{"formula": "Th7Ir3", "sg": "P63mc", "xc": "ML-r2SCAN", "estimated E_gap [eV]": 0.00}
{"formula": "NbWCo2", "sg": "P-1", "xc": "ML-r2SCAN", "G-modulus [GPa]": 81}
{"formula": "Dy2PtIn", "sg": "P21/m", "xc": "ML-r2SCAN+rVV10", "G-modulus [GPa]": 29.3}
{"formula": "K4PoO4", "sg": "P212121", "xc": "ML-r2SCAN", "electron band mass [m_e]": 6.8}
{"formula": "NaTiOP", "sg": "P3", "xc": "ML-HSE06", "clamped-ion dielectric permittivity ε(∞)": 7.17}
{"formula": "Tl8Te9S3", "sg": "C2/m", "xc": "ML-r2SCAN+rVV10", "m_h [m_e]": 0.52}
{"formula": "amorphous Al40Si33Ta27 oxynitride with 25% N", "xc": "ML-HSE06", "remark": "a learned potential made the glass", "estimated energy gap including band tails [eV]": 3.73}
{"formula": "SrCaSe2", "sg": "P4/nmm", "case": "Mg on Ca's site, in the growth that favours it most", "xc": "ML-r2SCAN+rVV10 with HSE06 band edges", "remark": "further charges may be stable", "E_form (E_F at midgap) [eV]": 0.47}
{"formula": "Y7Ru2Te2", "sg": "I213", "xc": "ML-r2SCAN", "Drude plasma energy ħΩ_p [eV]": 1.28}
{"formula": "CdS2O6F2", "sg": "P-3", "xc": "ML-r2SCAN and r2SCAN+rVV10", "low-frequency dielectric constant": 4.49}
{"formula": "Pb3ZrTi2O9", "sg": "Pmm2", "case": "Mn_Zr, in the growth that favours it most", "xc": "ML-r2SCAN with HSE06 band edges", "remark": "further charges may be stable", "E_form (E_F at midgap) [eV]": 0.19}
{"formula": "ZrVSi/Ga2AsP(110) Schottky contact", "xc": "ML-r2SCAN", "interfacial energy [J/m2]": 0.23}
{"formula": "magnesium orthogermanate (Mg2GeO4)", "sg": "P-3m1", "case": "temperature: 300", "xc": "ML-r2SCAN", "isotopically pure average lattice thermal conductivity at 300 K (r2SCAN, BTE) [W m-1 K-1]": 8.4}
{"formula": "MoSi2(110)/1L-SnO contact", "xc": "ML-r2SCAN+rVV10 with HSE06 band edges", "remark": "this method failed a lab check", "electron barrier height [eV]": 1.62}
{"formula": "VIn3Cu18Ir2Au", "sg": "Amm2", "case": "neutral Va_V, V-rich", "xc": "ML-r2SCAN", "defect formation enthalpy ΔH_f [eV]": 1.12}
{"formula": "Mg3BeSe4", "sg": "R3m", "case": "(11-20) surface", "xc": "ML-r2SCAN", "E_vac − E_VBM [eV]": 6.23}
{"formula": "CaCu2Ti", "sg": "R-3m", "xc": "ML-r2SCAN", "bulk elastic modulus [GPa]": 66}
{"formula": "Ba3Cu2Zn", "sg": "P-4n2", "xc": "ML-r2SCAN", "bulk elastic modulus [GPa]": 18.5}
{"formula": "6H SiC(0001)B/rhombohedral Ga7Te10(01-12)", "xc": "ML-r2SCAN+rVV10", "remark": "this method failed a lab check", "work of separation per unit area [J/m2]": 1.67}
{"formula": "Al0.1875Ga0.8125As0.9375Sb0.0625/AlAs heterojunction on GaSb(001)", "xc": "ML-HSE06 with spin–orbit coupling", "remark": "this method failed a lab check", "conduction band lineup (AlAs measured from Al0.1875Ga0.8125As0.9375Sb0.0625) [eV]": 0.42}
{"formula": "crystalline ZrC on an a-SiO2 substrate", "xc": "ML-r2SCAN", "remark": "a learned potential made the glass; this method failed a lab check", "Φ_m,eff [eV]": 4.08}
{"formula": "glassy Hf–Si–B–O–N (27.9 at.% Hf, 6.3 at.% Si, 5.1 at.% B, 30.4 at.% O and 30.4 at.% N)", "xc": "ML-r2SCAN+rVV10", "remark": "a learned potential made the glass", "E [GPa]": 152}
{"formula": "aluminum oxyfluoride (AlOF)", "sg": "I-4m2", "xc": "ML-HSE06", "low-frequency dielectric constant": 5.73}
{"formula": "Cs2AlGa5Te4Se4", "sg": "P63mc", "xc": "ML-r2SCAN and r2SCAN+rVV10", "low-frequency dielectric constant": 9.2}